Surrogate-model predictions:

formula & symmetry & theory & remark & ω_max(Γ) [cm^-1] \\
\hline
Lu6IrO12 & P-1 & ML-HSE06 hybrid DFT & without LO-TO splitting & 754 \\
GaGe2 & Fm-3m & ML-r2SCAN meta-GGA & without LO-TO splitting & 199 \\
AgAuTe4 & C2/m & ML-r2SCAN meta-GGA & without LO-TO splitting & 158 \\
Mg3SeO6 & R3 & ML-HSE06 hybrid DFT & without LO-TO splitting & 733 \\
RuNb2O6 & R3 & ML-r2SCAN0 & without LO-TO splitting & 845 \\
LuHfO3Br & P2_1/c & ML-B3LYP & without LO-TO splitting & 763 \\
Mg2GeSe4 & Ibam & ML-r2SCAN meta-GGA & without LO-TO splitting & 322 \\
AgIrAsO6 & P-31c & ML-r2SCAN meta-GGA & without LO-TO splitting & 671 \\